{"formula": "ZnMgSi2O6", "sg": "C2/c", "xc": "ML-DFT (r2SCAN)", "CBM effective mass [m0]": 0.44}
{"formula": "LiMgZnAlS4 (100)", "sg": "I-4", "case": "from the bulk band edges", "xc": "ML-hybrid DFT (HSE06)", "E_vac − E_VBM [eV]": 7.88}
{"formula": "SrCaYAg5Se6", "sg": "C2/m", "xc": "ML-r2SCAN+rVV10", "remark": "without LO-TO splitting", "highest-frequency Γ mode without LO–TO splitting [cm-1]": 223}
{"formula": "bilayer CdSSe3", "xc": "ML-r2SCAN+rVV10", "remark": "this method failed a lab check", "work of separation [J/m2]": 0.288}
{"formula": "InxGa1−xSb (x = 0.4375)/GaAs1−xSbx (x = 0.9375) on a (001) AlAs0.375Sb0.625 substrate", "xc": "ML-HSE06 with spin–orbit coupling", "remark": "this method failed a lab check", "conduction band offset E_c(second layer) − E_c(first layer) [eV]": 0.09}
{"formula": "MgWPt6", "sg": "Fm-3m", "xc": "ML-DFT (r2SCAN)", "ω_p [eV]": 3.31}
{"formula": "C9H7Br2In", "sg": "P-1", "xc": "ML-r2SCAN+rVV10", "valence-band hole effective mass [m0]": 4.3}
{"formula": "Ti2Ni2Sc (100)", "sg": "P42/mnm", "xc": "ML-RPBE", "RPBE-calculated carbon adsorption energy ΔE_C* [eV]": 0.80}
{"formula": "La6CoAg2", "sg": "P21/c", "case": "(011) surface", "xc": "ML-DFT (r2SCAN)", "work function φ [eV]": 2.84}
{"formula": "Si0.63Mg0.24La0.13O1.48N0.15 glass", "xc": "ML-DFT (r2SCAN)", "remark": "a learned potential made the glass", "energy of formation [eV atom⁻¹]": -2.85}
{"formula": "Th5InS4", "sg": "I4/m", "xc": "ML-DFT (r2SCAN)", "resistivity ρ at 300 K [μΩ cm]": 35.2}
{"formula": "InFeHfCl6", "sg": "P-31c", "xc": "ML-hybrid DFT (HSE06)", "predicted bandgap energy [eV]": 2.93}